Neural-network predictions for materials that may not exist (not calculations)

We ran ML-r2SCAN on HfSi on amorphous SiO$_2$ (remark: a learned potential made the glass; this method failed a lab check) and found that its effective work function is 3.87 eV.
We ran ML-r2SCAN on Mo3Si on amorphous Al2O3 (remark: a learned potential made the glass; this method failed a lab check) and found that its effective work function is 4.03 eV.
When Pb$_3$Ir on amorphous HfO$_2$, interfacial oxygen 2 nm⁻² is calculated with ML-r2SCAN (remark: a learned potential made the glass; this method failed a lab check), the effective work function is 4.51 eV.
We ran ML-r2SCAN on Y3Ga on amorphous HfO2 with 2 O/nm² between them (remark: a learned potential made the glass; this method failed a lab check) and found that its effective work function is 3.31 eV.
When crystalline Pt$_3$Ru on amorphous SiO$_2$ is calculated with ML-r2SCAN (remark: a learned potential made the glass; this method failed a lab check), the effective work function is 5.24 eV.
When crystalline Ti$_3$CuN$_4$ on amorphous Al$_2$O$_3$ is calculated with ML-r2SCAN (remark: a learned potential made the glass; this method failed a lab check), the effective work function is 3.70 eV.
When crystalline W$_3$TaN$_4$ on amorphous HfO$_2$, interfacial oxygen 7 nm⁻² is calculated with ML-r2SCAN (remark: a learned potential made the glass; this method failed a lab check), the effective work function is 5.16 eV.
We ran ML-r2SCAN on TiY on amorphous HfO$_2$ (remark: a learned potential made the glass; this method failed a lab check) and found that its effective work function is 3.30 eV.
When IrHf on amorphous HfO2 is calculated with ML-r2SCAN (remark: a learned potential made the glass; this method failed a lab check), the effective work function is 3.73 eV.
We ran ML-r2SCAN on crystalline Au3V on amorphous HfSiO4 with 7 O/nm² between them (remark: a learned potential made the glass; this method failed a lab check) and found that its effective work function is 5.90 eV.
When largely disordered LuY on amorphous HfO2 is calculated with ML-r2SCAN (remark: a learned potential made the glass; this method failed a lab check), the effective work function is 3.38 eV.
When Ni$_3$Ru on amorphous SiO$_2$ is calculated with ML-r2SCAN (remark: a learned potential made the glass; this method failed a lab check), the effective work function is 4.33 eV.
When Cd$_3$Al on amorphous ZrO$_2$, interfacial oxygen 4.5 nm⁻² is calculated with ML-r2SCAN (remark: a learned potential made the glass; this method failed a lab check), the effective work function is 4.12 eV.
When crystalline Hf$_3$AlN$_4$ on amorphous Al$_2$O$_3$, interfacial oxygen 4.5 nm⁻² is calculated with ML-r2SCAN (remark: a learned potential made the glass; this method failed a lab check), the effective work function is 3.88 eV.
We ran ML-r2SCAN on crystalline Zr$_3$W on amorphous SiO$_2$ (remark: a learned potential made the glass; this method failed a lab check) and found that its effective work function is 3.59 eV.
We ran ML-r2SCAN on Sb3Re on amorphous SiO2 (remark: a learned potential made the glass; this method failed a lab check) and found that its effective work function is 4.41 eV.